Estimates, from a fitted model

Columns: ML-estimated C11 [GPa]; ML-estimated average atomic volume [Å³]
EuRu₂Si₂: 220, 17.39
KLiO: 88, 14.94
Ba2Hf: 29.5, 44.4
LiZn4GaSe4S2: 87, 21.7
CCo₂DyGe₂: 251, 14.12
P₂Pt₂Sm: 239, 16.67
CrNiO: 236, 10.64
AlCuO₃Rb: 138, 15.13
CdH₁₈Pd₃Rb₁₀: 29.8, 20.0
PbMg₀.₂Nb₀.₈O₃: 152, 13.63
HfSi₃ (I4/mmm): 227, 15.74
Au₃Y: 158, 19.31
Zr₀.₉₈Ir₀.₀₂C₀.₉₄: 465, 13.18
Ho0.8Dy0.2: 74, 31.0
La₂Ni₁.₉₂Mg₀.₀₈I: 73, 26.0
Cr₃N: 375, 10.56
HfAlRu2: 361, 15.04
Ag₂AlF₁₁Mn₃: 117, 13.18
Fe₄Mg₁₂Pd: 98, 18.54
Ti2SiC: 331, 12.76
FeNbV: 314, 14.20
Dy₂O₂₀Sm₃V₅: 224, 13.81
Li₃Mo₂NaO₈: 89, 12.98
Al₂Ge₃Mn₃O₁₂: 286, 10.37
CeFe₁₀V₂: 189, 13.10
Fe₃Ho₃O₁₄V₂: 213, 12.45
Mg₀.₉Mn₀.₁O₂H₂: 139, 8.17
Ba₀.₀₃O₀.₉₄Sr₀.₉₇: 170, 17.30
F₈PdZn₃: 132, 12.06
Cl₅MnNiRb: 39.5, 24.8
Cl₁₄HRbZr₃: 23.0, 27.8
Ge₂Mn: 170, 15.04